Task: estimate the ML-HSE result for a nitrogen dopant on an oxygen site in ordered Mg0.125Zn0.875O [Cm] (remark: further charges may be stable).
Answer: transition level above valence band (0/-1) 1.52 eV

Q: What does ML-r²SCAN with HSE06 band edges give for a nitrogen dopant on an oxygen site in CuAlO2 (copper(I) aluminate) [P6_3/mmc] (remark: further charges may be stable)?
A: The transition level above valence band (0/-1) is 0.87 eV.

Q: What does ML-r²SCAN with HSE06 band edges give for a vacancy on the tin sublattice in Na2BeSnS4 [I-4] (remark: further charges may be stable)?
A: The transition level above valence band (0/-1) is 2.34 eV.

Task: estimate the ML-DD-RSH-CAM result for a vacancy on the oxygen sublattice in Ba2YHO3 [P4/nmm] (remark: further charges may be stable).
Answer: transition level above valence band (0/-1) 5.29 eV

Task: estimate the ML-r²SCAN+rVV10 with HSE06 band edges result for As on S's site in Ba2P2S6 [P21/c] (remark: further charges may be stable).
Answer: transition level above valence band (0/-1) 1.91 eV

Task: estimate the ML-HSE result for a vacancy on the sodium sublattice in NaV3O8 (sodium trivanadate) [Cmcm] (remark: further charges may be stable).
Answer: transition level above valence band (0/-1) 0.74 eV

Q: What does ML-HSE give for a molybdenum dopant on a vanadium site in RbVO(P2O7) [P2_1/c] (remark: further charges may be stable)?
A: The transition level above valence band (0/-1) is 3.60 eV.

Task: estimate the ML-r²SCAN+rVV10 with HSE06 band edges result for N on Te's site in Ag2InAlTe4 [I-4] (remark: further charges may be stable).
Answer: transition level above valence band (0/-1) 0.03 eV

Q: What does ML-r²SCAN+rVV10 with HSE06 band edges give for a cesium-on-sulfur antisite in CsSmCdS3 [Cmcm] (remark: further charges may be stable; 4f levels left out)?
A: The transition level above valence band (0/-1) is 2.71 eV.

Task: estimate the ML-r²SCAN+rVV10 with HSE06 band edges result for C vacancy in C16H10S2 [P-1] (remark: further charges may be stable).
Answer: transition level above valence band (0/-1) 2.95 eV

Q: What does ML-HSE give for a vacancy on the oxygen sublattice in BaSr2GaO4F [I4/mcm] (remark: further charges may be stable)?
A: The transition level above valence band (0/-1) is 5.55 eV.

Q: What does ML-HSE give for a cobalt dopant on a tin site in TiSn3O8 [Immm] (remark: further charges may be stable)?
A: The transition level above valence band (0/-1) is 1.07 eV.